A fitted model's guesses for known or invented materials.

crystal, space group, system, method, remark, result
Zn2As2O7, C2/c, "F on O's site, in the growth that favours it most", ML-r2SCAN with HSE06 band edges, further charges may be stable, defect formation enthalpy with the Fermi energy at midgap 0.50 eV
SrYScTe4, Pnma, "F on Te's site, in the growth that favours it most", ML-r2SCAN with HSE06 band edges, further charges may be stable, defect formation enthalpy with the Fermi energy at midgap 0.98 eV
CaAl2Te4, "P4/nbm, No. 125", "magnesium on the aluminum site, at the allowed chemical potentials that minimize its formation energy", ML-r2SCAN+rVV10 with HSE06 band edges, further charges may be stable, defect formation enthalpy with the Fermi energy at midgap 0.38 eV
hexagonal tungsten bronze-type aluminum trifluoride, -, "nitrogen on the aluminum site, at the allowed chemical potentials that minimize its formation energy", ML-r2SCAN with HSE06 band edges, further charges may be stable, defect formation enthalpy with the Fermi energy at midgap 4.83 eV
LaScSe3, "C2/m, No. 12", "vacancy on the lanthanum sublattice, at the allowed chemical potentials that minimize its formation energy", ML-r2SCAN+rVV10 with HSE06 band edges, further charges may be stable, defect formation enthalpy with the Fermi energy at midgap 1.60 eV
lanthanum(III) oxide (La2O3), "P-3m1, No. 164", interstitial hydrogen, "an ML model of the study of a defect (r2SCAN, against HSE06's band edges, with one trapped carrier's self-interaction removed)", further charges may be stable, "defect formation energy E_f (E_F at midgap, most favorable chemical potentials) 1.00 eV"
ThNBr, P4/nmm, "Nb on Th's site, in the growth that favours it most", ML-r2SCAN+rVV10 with HSE06 band edges, further charges may be stable, defect formation enthalpy with the Fermi energy at midgap 1.56 eV
Sr2CdZn2Te5, "I-4m2, No. 119", "manganese on the cadmium site, at the allowed chemical potentials that minimize its formation energy", ML-r2SCAN+rVV10 with HSE06 band edges, further charges may be stable, defect formation enthalpy with the Fermi energy at midgap -0.15 eV
Cu2CdSiSeS3, "Cm, No. 8", "bismuth on the selenium site, at the allowed chemical potentials that minimize its formation energy", ML-r2SCAN with HSE06 band edges, further charges may be stable, defect formation enthalpy with the Fermi energy at midgap 1.82 eV
MnSc5Nb6O24, P-1, "O vacancy, in the growth that favours it most", ML-r2SCAN with HSE06 band edges, further charges may be stable, defect formation enthalpy with the Fermi energy at midgap 0.85 eV
YScTe3, "R3c, No. 161", chromium on the scandium site, "an ML model of the study of a defect (r2SCAN, against HSE06's band edges)", further charges may be stable, "defect formation energy E_f (E_F at midgap, most favorable chemical potentials) 0.40 eV"
CaBe2SnGe2O9, "C2221, No. 20", "vacancy on the calcium sublattice, at the allowed chemical potentials that minimize its formation energy", ML-r2SCAN with HSE06 band edges, further charges may be stable, defect formation enthalpy with the Fermi energy at midgap 2.84 eV
Cu2AlGaS4, "I-4, No. 82", "vacancy on the sulfur sublattice, at the allowed chemical potentials that minimize its formation energy", ML-r2SCAN with HSE06 band edges, further charges may be stable, defect formation enthalpy with the Fermi energy at midgap 1.91 eV
Sb2TeS2, "Pnma, No. 62", "interstitial sulfur, at the allowed chemical potentials that minimize its formation energy", ML-r2SCAN with HSE06 band edges, further charges may be stable, defect formation enthalpy with the Fermi energy at midgap 1.00 eV
HgMg2Te3, Cmc21, "Te vacancy, in the growth that favours it most", ML-r2SCAN+rVV10 with HSE06 band edges, further charges may be stable, defect formation enthalpy with the Fermi energy at midgap 1.98 eV
In2W3O12, Pbcn, "Pr on In's site, in the growth that favours it most", ML-r2SCAN with HSE06 band edges, further charges may be stable, defect formation enthalpy with the Fermi energy at midgap 0.79 eV